Rough figures, taken from calculations and perturbed at random

2H-MoS2 (P63/mmc), Ti on Mo's site next to a vacancy of S; approximate hybrid DFT (HSE06); E_bind for (Ti(Mo)–V(S))′ formed from Ti(Mo)′ + V(S)^× (positive = bound): 0.5 eV
zinc-blende ZnSe (F-43m), Cl on Se's site next to a vacancy of Zn; approximate hybrid DFT (HSE06); E_bind for neutral pair from neutral constituents (positive = bound): 2.44 eV
InGaZnO4 (P2/m), nitrogen incorporated on the oxygen sublattice complexed with fluorine incorporated on the oxygen sublattice, an ordered alloy; approximate hybrid DFT (HSE06); E_bind for (F(O)–N(O))^• formed from F(O)^• + N(O)^× (positive = bound): 0.18 eV
β-Si3N4 (P63/m), C on N's site next to Ge on Si's site; approximate hybrid DFT (HSE06); E_bind for (C(N)–Ge(Si))^• formed from C(N)^• + Ge(Si)^× (positive = bound): 0.34 eV
zinc blende GaAs (F-43m), copper incorporated on the gallium sublattice complexed with boron incorporated on the gallium sublattice; approximate hybrid DFT (HSE06); E_bind for (B(Ga)–Cu(Ga))′ formed from B(Ga)^× + Cu(Ga)′ (positive = bound): -0.32 eV
diamond-cubic Ge, substitutional antimony dopant complexed with a substitutional phosphorus dopant; approximate hybrid DFT (HSE06); E_bind for (P(Ge)–Sb(Ge))^•• formed from P(Ge)^• + Sb(Ge)^• (positive = bound): -0.73 eV
HfZrO4 (Pc), tungsten incorporated on the hafnium sublattice complexed with gallium incorporated on the hafnium sublattice, an ordered alloy; approximate hybrid DFT (HSE06) (remark: a level of Ga_Hf–W_Hf may be missing); E_bind for neutral pair from neutral constituents (positive = bound): 2.7 eV
rhombohedral LaAlO3 (R-3c), hydrogen interstitial complexed with an aluminum monovacancy; approximate hybrid DFT (HSE06); E_bind for (V(Al)–H(i))′′ formed from V(Al)′′′ + H(i)^• (positive = bound): 1.64 eV
o-HfO2 (Pca21), titanium incorporated on the hafnium sublattice complexed with silicon incorporated on the hafnium sublattice; approximate hybrid DFT (HSE06); E_bind for (Si(Hf)–Ti(Hf))^• formed from Si(Hf)^• + Ti(Hf)^× (positive = bound): -0.02 eV
m-ZrO2, nitrogen incorporated on the oxygen sublattice complexed with fluorine incorporated on the oxygen sublattice; approximate hybrid DFT (HSE06); E_bind for n-type limit, E_F = E_c (positive = bound): 0.23 eV
h-BN (P63/mmc), silicon incorporated on the boron sublattice complexed with oxygen incorporated on the nitrogen sublattice; approximate hybrid DFT (HSE06); E_bind for p-type limit, E_F = E_v (positive = bound): -0.84 eV
α-quartz SiO2 (P3221), magnesium incorporated on the silicon sublattice complexed with carbon incorporated on the oxygen sublattice; approximate hybrid DFT (HSE06); E_bind for (C(O)–Mg(Si))′ formed from C(O)^× + Mg(Si)′ (positive = bound): 1.93 eV
diamond (C), native carbon interstitial complexed with a substitutional tin dopant; approximate hybrid DFT (HSE06) (remark: Sn_C–C_i(0) may not be converged); E_bind for E_F = E_v + E_g/2 (positive = bound): 1.99 eV
cubic Y2O3 (Ia-3), zirconium incorporated on the yttrium sublattice complexed with zirconium incorporated on the yttrium sublattice; approximate hybrid DFT (HSE06); E_bind for E_F = E_v + E_g/2 (positive = bound): -0.67 eV
zinc blende CdTe, arsenic incorporated on the tellurium sublattice complexed with arsenic incorporated on the tellurium sublattice; approximate hybrid DFT (HSE06) (remark: a lower state of As_Te–As_Te(+1) may be missing; the host may rearrange around As_Te(+1)); E_bind for (As(Te)–As(Te))^• formed from As(Te)^× + As(Te)^• (positive = bound): 0.73 eV
wurtzite ZnO, oxygen monovacancy complexed with nitrogen incorporated on the oxygen sublattice; approximate hybrid DFT (HSE06); E_bind for E_F = E_v + E_g/2 (positive = bound): 1.15 eV
beta-Ga2O3 (C2/m), gallium monovacancy complexed with magnesium incorporated on the gallium sublattice; approximate hybrid DFT (HSE06) (remark: Mg_Ga–v_Ga(-1) has rearranged away from the named sites; Mg_Ga–v_Ga can rearrange into a lower defect; v_Ga can rearrange into a lower defect); E_bind for (Mg(Ga)–V(Ga))′ formed from Mg(Ga)′ + V(Ga)^× (positive = bound): -0.36 eV
HfSiO4 (I41/amd), hydrogen interstitial complexed with phosphorus incorporated on the silicon sublattice; approximate hybrid DFT (HSE06) (remark: the host may rearrange around P_Si–H_i(-6); some electrons of P_Si–H_i(-6) may be the host's own; P_Si–H_i(-6) may not be converged; some electrons of P_Si(-5) may be the host's own; P_Si(-5) may not be converged); E_bind for (P(Si)–H(i))′′′′′′ formed from P(Si)′′′′′ + H(i)′ (positive = bound): -0.85 eV
diamond cubic Si (Fd-3m), As on Si's site next to Pt on Si's site; approximate hybrid DFT (HSE06); E_bind for (As(Si)–Pt(Si))^× formed from As(Si)^• + Pt(Si)′ (positive = bound): 0.76 eV
CuAu-type InGaAs2, silicon incorporated on the indium sublattice complexed with silicon incorporated on the gallium sublattice, an ordered alloy; approximate hybrid DFT (HSE06) (remark: Si_Ga–Si_In(+2) can rearrange into a lower defect); E_bind for (Si(Ga)–Si(In))^•• formed from Si(Ga)^• + Si(In)^• (positive = bound): -0.49 eV
hexagonal GaN, lithium incorporated on the gallium sublattice complexed with aluminum incorporated on the gallium sublattice; approximate hybrid DFT (HSE06); E_bind for (Al(Ga)–Li(Ga))^× formed from Al(Ga)^× + Li(Ga)^× (positive = bound): 0.19 eV
alpha-Al2O3 (R-3c), hydrogen interstitial complexed with zinc incorporated on the aluminum sublattice; approximate hybrid DFT (HSE06); E_bind for (Zn(Al)–H(i))^× formed from Zn(Al)′ + H(i)^• (positive = bound): 1.12 eV
alpha-quartz GeO2 (P3121), Hf on Ge's site next to a vacancy of Ge; approximate hybrid DFT (HSE06) (remark: v_Ge can rearrange into a lower defect); E_bind for neutral pair from neutral constituents (positive = bound): 2.24 eV
zinc blende SiGe (F-43m), germanium monovacancy complexed with phosphorus incorporated on the germanium sublattice, an ordered alloy; approximate hybrid DFT (HSE06) (remark: P_Ge–v_Ge(0) can rearrange into a lower defect; P_Ge–v_Ge can rearrange into a lower defect; v_Ge(0) can rearrange into a lower defect); E_bind for neutral pair from neutral constituents (positive = bound): 1.25 eV